Surrogate-model predictions

HfSiO4 (I41/amd), Al on Si's site next to interstitial O | ML-predicted HSE06 | binding energy of the complex (positive means attraction) for Al_Si[-] + O_i[0] ⇌ (Al_Si–O_i)[-]: 0.39 eV
cubic scandia, pair made of Ge at the Sc position and Zn at the Sc position | estimated HSE06 (remark: shallow levels aren't counted) | E_CBM - E(2-/4-): 0.03 eV
sinoite (disilicon dinitride oxide), pair made of Ga at the N position and Mo at the Si position | ML-HSE06 (remark: shallow levels aren't counted) | E(0/-) - E_VBM: 4.02 eV
diamond (carbon), pair made of a Co interstitial and a Na interstitial | surrogate HSE06 | binding energy of the complex (positive means attraction) for n-type limit, EF = Ec: 2.13 eV
CuAu-I ordered InGaAs2 (P-4m2), Be on In's site next to Zr on In's site, an ordered alloy | surrogate HSE06 | binding energy of the complex (positive means attraction) for neutral pair from neutral constituents: 0.87 eV
fluorite cerium dioxide, pair made of Sc at the Ce position and Sn at the Ce position | ML-HSE06 | binding energy of the complex (positive means attraction) for Sc_Ce[2+] + Sn_Ce[0] ⇌ (Sc_Ce–Sn_Ce)[2+]: 0.52 eV
3C-silicon carbide (F-43m), pair made of Cl at the C position and a Mn interstitial | ML-predicted HSE06 (remark: shallow levels aren't counted) | E(+/0) - E_VBM: 2.05 eV
zincblende aluminum arsenide, pair made of Zn at the Al position and a F interstitial | estimated HSE06 | binding energy of the complex (positive means attraction) for EF = Ev + Eg/2: -0.43 eV
baddeleyite-type hafnia, pair made of Br at the O position and Ta at the Hf position | ML-predicted HSE06 | binding energy of the complex (positive means attraction) for Br_O[+] + Ta_Hf[+] ⇌ (Br_O–Ta_Hf)[2+]: -0.17 eV
monoclinic zirconium dioxide (P2_1/c), pair made of Nb at the Zr position and a C interstitial | ML-predicted HSE06 (remark: shallow levels aren't counted) | E(+/-) - E_VBM: 3.24 eV
hexagonal boron nitride, pair made of Ag at the B position and Ti at the B position | ML-estimated HSE06 (remark: shallow levels aren't counted) | E(+/0) - E_VBM: 1.16 eV
β-Si3N4 (P63/m), C on N's site next to C on N's site | ML-HSE06 | binding energy of the complex (positive means attraction) for n-type limit, EF = Ec: -0.66 eV
tetragonal STO, pair made of Be at the Sr position and a Ti vacancy | estimated HSE06 (remark: shallow levels aren't counted) | E(0/4-) - E_VBM: 1.23 eV
diamond cubic silicon, pair made of substitutional Te and a Li interstitial | ML-estimated HSE06 | binding energy of the complex (positive means attraction) for Te_Si[+] + Li_i[+] ⇌ (Te_Si–Li_i)[2+]: -0.24 eV
MgO (Fm-3m), N on O's site next to S on O's site | ML-estimated HSE06 | binding energy of the complex (positive means attraction) for N_O[+] + S_O[0] ⇌ (N_O–S_O)[+]: 0.98 eV
rutile germania, pair made of As at the O position and Fe at the Ge position | surrogate HSE06 | binding energy of the complex (positive means attraction) for As_O[3+] + Fe_Ge[+] ⇌ (As_O–Fe_Ge)[4+]: 2.37 eV
quartz (silica) (P3_221), pair made of Ga at the O position and Sn at the Si position | ML-estimated HSE06 (remark: shallow levels aren't counted) | E_CBM - E(+/0): 4 eV
HfZrO4 (Pc), La on Zr's site next to interstitial O, an ordered alloy | estimated HSE06 | binding energy of the complex (positive means attraction) for La_Zr[0] + O_i[2+] ⇌ (La_Zr–O_i)[2+]: 0.87 eV
BeO (P63mc), Pt migration by the interstitial mechanism, wurtzite, charge 0 | ML-estimated HSE06 | migration barrier: 0.91 eV
Y2O3 (Ia-3), N migration by the interstitial mechanism, bixbyite, charge -1 | surrogate r2SCAN | migration barrier: 1.55 eV
tetragonal rutile tin dioxide, pair made of As at the O position and Ta at the Sn position | ML-predicted HSE06 | binding energy of the complex (positive means attraction) for neutral pair from neutral constituents: 1.31 eV
molybdenite (molybdenum disulphide) (P6_3/mmc), pair made of Ag at the Mo position and a Li interstitial | surrogate HSE06 (remark: shallow levels aren't counted) | E(0/-) - E_VBM: 0.47 eV
w-aluminum nitride, pair made of Ag at the Al position and the N self-interstitial | ML-estimated HSE06 | binding energy of the complex (positive means attraction) for Ag_Al[0] + N_i[2+] ⇌ (Ag_Al–N_i)[2+]: 1.99 eV
wurtzite zinc oxide (P6_3mc), pair made of C at the O position and Sr at the Zn position | surrogate HSE06 (remark: shallow levels aren't counted) | E(0/-) - E_VBM: 1.98 eV